These calculated values have been blurred a little, so none is exact

Calculations on Al replacing a C atom next to the C vacancy in C (space group Fd-3m) with approximate HSE06 yield a binding energy of the -1 complex of 7.04 eV.
Calculations on the 1NN complex of Sc at a site normally held by Hf with Mg at a site normally held by Hf in monoclinic HfO2 (space group P21/c) with approximate HSE06 yield a pair binding energy (Mg_Hf(-2) + Sc_Hf(-1) → Mg_Hf–Sc_Hf(-3)) of -0.66 eV.
With approximate HSE06, we obtain for the La_Hf-V_O complex in HfSiO4 (space group I41/amd) a binding energy at E_F = mid-gap of 0.6 eV.
Calculations on the nearest-neighbour configuration of a single In atom replacing Ga and substitutional In on the Ga site in α-GaN with approximate HSE06 yield a pair binding energy at total charge 0 of 0.31 eV.
Calculations on Ga on Hf's site next to Ti on Hf's site in Hf0.5Zr0.5O2 in hafnia's polar orthorhombic form, with Hf and Zr in alternate (001) planes with approximate HSE06 yield a binding energy (attraction positive) for Ga_Hf(0) + Ti_Hf(0) → Ga_Hf–Ti_Hf(0) of -0.18 eV.
With approximate HSE06, we obtain for a vacancy on the Y sublattice paired with the Ca-on-Y substitution at nearest-neighbour distance in C-type Y2O3 (remark: the host may rearrange around Ca_Y–v_Y(-1)) a complex binding energy, Ca_Y(-1) + v_Y(0) → Ca_Y–v_Y(-1) of 0.22 eV.
Calculations on the Ge vacancy in the first coordination shell of F occupying one O site in rutile GeO2 with approximate HSE06 (remark: the host may rearrange around F_O–v_Ge(0); F_O–v_Ge can rearrange into a lower defect; the host may rearrange around v_Ge(-1); v_Ge can rearrange into a lower defect) yield a binding energy associated with F_O(+1) + v_Ge(-1) → F_O–v_Ge(0) of 1.66 eV.
With approximate HSE06, we obtain for As at a site normally held by Si with an empty Si lattice site as its nearest neighbour in 4H-SiC (remark: As_Si–v_Si(0) can rearrange into a lower defect; As_Si–v_Si can rearrange into a lower defect; v_Si can rearrange into a lower defect) a binding energy with pair and constituents neutral of 1.77 eV.